Estimated by a model fitted to DFT

compound & theory & remark & work of separation [J/m²] \\
\hline
Pm-3m MgPd(111) on F-43m AlP(100) & surrogate r²SCAN+rVV10 & this method failed a lab check: work of separation & 2.43 \\
Cmcm Nb2B3(010) on C2/m TaAs2(20-1) & surrogate r²SCAN+rVV10 & - & 3.44 \\
SrAg5(11-21)/Sr2Sn(100) & surrogate r²SCAN+rVV10 & this method failed a lab check: work of separation & 1.22 \\
Imm2 Cu2SnTe3(010) on Pnma PdGe(011) & surrogate r²SCAN+rVV10 & - & 1.08 \\
PdF4(100)/ZnF2(101) & surrogate r²SCAN+rVV10 & - & 1.03 \\
MgTe(10-10)/PbSe(111) & surrogate r²SCAN+rVV10 & - & 0.66 \\
P4/nmm InBi(001) on Pm-3n V3Si(100) & surrogate r²SCAN+rVV10 & - & 1.99 \\
CrO2(101)/HfRu(110) & surrogate r²SCAN+rVV10 & - & 3.89 \\
V3S(110)/Cu15Si4(100) & surrogate r²SCAN+rVV10 & - & 2.68 \\
P4/nmm PbBrF(001) on R-3m Ba3V2O8(0001) & surrogate r²SCAN+rVV10 & - & 0.25 \\
P-6m2 WN(0001) on Pm-3n Nb3Te(100) & surrogate r²SCAN+rVV10 & - & 4.5 \\
BaNbO3(111)/ScAl3N4(010) [wurtzite (11-20)] & surrogate r²SCAN+rVV10 & this method failed a lab check: work of separation & 2.34 \\
LaCuO3(01-12)/AlInN2(010) [wurtzite (10-10)] & surrogate r²SCAN+rVV10 & this method failed a lab check: work of separation & 1.95 \\
NbIr(110)/fcc Co(110) & surrogate r²SCAN+rVV10 & - & 4.6 \\
ZrGe2(010)/BeTe(110) & surrogate r²SCAN+rVV10 & this method failed a lab check: work of separation & 1.15 \\
NbTe4(100)/HfC(100) & surrogate r²SCAN+rVV10 & - & 0.8 \\
Cr2AlC(10-10)/Ti(10-10) & surrogate r²SCAN+rVV10 & - & 3.67 \\
Ti4O5(001)/Zr(0001) & surrogate r²SCAN+rVV10 & - & 3.28 \\
Nb(110)/TiRu(100) & surrogate r²SCAN+rVV10 & - & 4.84 \\
Pm-3n Mo3Ga(100) on P63/mmc Ti2InN(0001) & surrogate r²SCAN+rVV10 & - & 4.62 \\
LaSb(100)/NbGa3(101) & surrogate r²SCAN+rVV10 & - & 1.7 \\
P6/mmm YSi2(10-10) on Pm-3m Cu3Au(110) & surrogate r²SCAN+rVV10 & - & 2.74 \\
Au(111)/Nb(111) & surrogate r²SCAN+rVV10 & - & 3.96 \\
YZn(100)/δ-NbN(100) & surrogate r²SCAN+rVV10 & - & 2.61 \\
NbIr(110)/Ce2N2Se(01-11) & surrogate r²SCAN+rVV10 & this method failed a lab check: work of separation & 2.74 \\
Ti2AlN(0001)/HfIr3(100) & surrogate r²SCAN+rVV10 & - & 6.57 \\
MoSi2(001)/RbHoS2(11-20) & surrogate r²SCAN+rVV10 & this method failed a lab check: work of separation & 1.02 \\
Im-3m W(111) on Pm-3m LaPd3(111) & surrogate r²SCAN+rVV10 & - & 3.31 \\
Fm-3m ZrB12(100) on P2/c GdTaO4(001) & surrogate r²SCAN+rVV10 & this method failed a lab check: work of separation & 2.05 \\
Cu6Sn5(100)/Zr5Te6(11-20) & surrogate r²SCAN+rVV10 & - & 1.42 \\
SrPd2(100)/PbClF(001) & surrogate r²SCAN+rVV10 & this method failed a lab check: work of separation & 1.12 \\
Ta(110)–B-ended TiB2(0001) interface & surrogate r²SCAN+rVV10 & this method has passed no lab check, and failed one on pairs that react & 7.42 \\